These calculated values have been blurred a little, so none is exact.

For interstitial Br (Brᵢ) diffusion in ordered Si₀.₅Ge₀.₅ (F-43m, no. 216, ordered zinc-blende, singly positive) (remark: At the highest saddle the closed shell isn't the lowest electronic state), we find the approximate HSE06 hybrid DFT energy barrier for three-dimensional migration to be 1.60 eV.
Using approximate r2SCAN meta-GGA, we find that the energy of the lowest-lying structure found with net charge -1 and pair distance 4.52 Å, referenced to the closest pair for substitutional B complexed with substitutional C in Si is -0.6 eV.
In this work, the E(+/0) - E_VBM for a substitutional Ca impurity at the Ga site in GaN at the approximate HSE06 hybrid DFT level is -0.5 eV.
Turning to a substitutional Mg impurity at the Zr site complexed with H in an interstitial position in monoclinic O₂Zr (P2₁/c, no. 14), the approximate PBE0 E(-/3-) - E_VBM amounts to about 5.5 eV.
Using approximate HSE06 hybrid DFT, we find that the segregation energy from bulk Si for interstitial Na at the Si₀.₇₅Ge₀.₂₅/Si(001) interface (1.69·10¹⁴ at./cm²) (remark: the alloy is an ordered stand-in) is -0.1 eV.
Method: approximate HSE06 + SOC; property: valence band offset (In₀.₀₆₂₅Al₀.₈₁₂₅Ga₀.₁₂₅P relative to AlP); structure: the junction between In₀.₀₆₂₅Al₀.₈₁₂₅Ga₀.₁₂₅P and AlP grown on GaP(110); value: 0.3 eV.
The short answer is that the approximate r2SCAN+rVV10 with HSE06 band edges valence band offset (CdTe relative to Ge) for the CdTe(110) [F-43m]/Ge(110) [Fd-3m] heterojunction is about -1.76 eV.
With approximate r2SCAN meta-GGA, the E(Si site, bulk Si₀.₇₅Ge₀.₂₅) − E(main interface site) for the Si₀.₇₅Ge₀.₂₅/Si(110) heterojunction with As on an interfacial Ge or Si site (1.19·10¹⁴ at./cm²) (remark: the alloy is an ordered stand-in) is 0.1 eV.
Note that the approximate HSE06 hybrid DFT association energy (As_Si (q = 0) + V_O (q = 0) -> (As_Si–V_O) (q = 0), positive = bound) for As on Si's site next to a vacancy of O in alpha-quartz SiO2 (P3221) is 2.09 eV.
For the E(0/-) - E_VBM for a substitutional Ge impurity at the Zr site complexed with an O vacancy in monoclinic O₂Zr (P2₁/c, no. 14), the approximate HSE06 hybrid DFT value is 3.8 eV.
